Estimates for ideal, clean interfaces

estimated r2SCAN+rVV10 predicts that the SrTl(110)/CsF(100) interface (remark: this method failed a lab check: work of separation) has a work per unit area to separate the interface into two free surfaces of 0.4 J m-2. estimated r2SCAN+rVV10 predicts that the Cu₂SnS₃(010)/BaF₂(110) interface has a work per unit area to separate the interface into two free surfaces of 0.6 J m-2. estimated r2SCAN+rVV10 gives the KH(100)/LaOCl(001) interface a work per unit area to separate the interface into two free surfaces of 0.3 J m-2. estimated r2SCAN+rVV10 predicts that the A15 W(110)/PbSe(110) interface (remark: this method failed a lab check: work of separation) has a work per unit area to separate the interface into two free surfaces of 2.2 J m-2.